Calculated results with some random noise added

monoclinic ZrO2, C at a site normally held by O directly beside one Ga atom in place of a host Zr atom by approximate HSE06 => binding energy of the +1 complex 2.2 eV
β-Ga2O3, S_O-Si_Ga complex by approximate HSE06 (remark: S_O–Si_Ga(+7) may not be converged; the host may rearrange around S_O–Si_Ga(+7); S_O(+4) may not be converged; the host may rearrange around S_O(+4)) => complex binding energy for total charge +7 -0.71 eV
polar orthorhombic HfO2, nearest-neighbor pair of fluorine in place of one oxygen atom and aluminum in place of one hafnium atom by approximate HSE06 => complex binding energy with E_F at mid-gap 0.97 eV
zinc-blende GaAs (F-43m), single Te atom replacing As and Si at a site normally held by As side by side by approximate HSE06 => binding energy, neutral complex from neutral partners 1.75 eV
wurtzite GaN, complex of a single F interstitial and F at an interstitial site at nearest-neighbour separation by approximate HSE06 (remark: the host may rearrange around F_i–F_i(+1); F_i can rearrange into a lower defect) => binding energy (attraction positive) for F_i(0) + F_i(+1) → F_i–F_i(+1) 3.58 eV
α-Al2O3, La substituting for Al next to a H interstitial by approximate HSE06 => complex binding energy for total charge +1 0.69 eV
α-quartz SiO2, Hf on Si's site next to interstitial Na by approximate HSE06 => energy lowering upon pairing, Hf_Si(0) + Na_i(+1) → Hf_Si–Na_i(+1) 0.64 eV
α-Ge, complex of N replacing a Ge atom and N in place of one Ge atom by approximate HSE06 => binding energy in the neutral charge state 2.53 eV
bromellite (BeO), single Li atom replacing Be with the Be vacancy as its nearest neighbour by approximate HSE06 (remark: Li_Be–v_Be can rearrange into a lower defect) => complex binding energy for total charge -3 -0.86 eV
rhombohedral LaAlO3, vacant La site with Mg at a site normally held by Al as its nearest neighbour by approximate HSE06 (remark: the host may rearrange around Mg_Al–v_La(0)) => pair binding energy at total charge 0 0.92 eV
4H-SiC, C on Si's site next to interstitial C by approximate HSE06 => energy lowering upon pairing, C_Si(0) + C_i(+2) → C_Si–C_i(+2) 4.27 eV
diamond cubic Si, P on the Si sublattice with a single B atom replacing Si as its nearest neighbour by approximate HSE06 => binding energy at E_F = mid-gap 0.31 eV
anatase TiO2 (I41/amd), 1NN complex of Mg substituting for Ti with a single Mg atom replacing Ti by approximate HSE06 (remark: the host may rearrange around Mg_Ti–Mg_Ti(-1)) => binding energy (positive if they attract) (Mg_Ti(-1) + Mg_Ti(0) → Mg_Ti–Mg_Ti(-1)) 1.27 eV
diamond, single C interstitial and a single P atom replacing C side by side by approximate HSE06 => stabilization energy of the pair in P_C(+1) + C_i(+1) → P_C–C_i(+2) 0.26 eV
wurtzite AlN (P63mc), Hf substituting for Al next to substitutional Ge on the Al site by approximate HSE06 => defect-pair binding energy for Ge_Al(+1) + Hf_Al(+1) → Ge_Al–Hf_Al(+2) -0.78 eV
bulk hexagonal BN, Al on B's site next to a vacancy of B by approximate HSE06 (remark: Al_B–v_B(0) has rearranged away from the named sites; v_B can rearrange into a lower defect) => reaction energy gain for Al_B(0) + v_B(0) → Al_B–v_B(0) 2.75 eV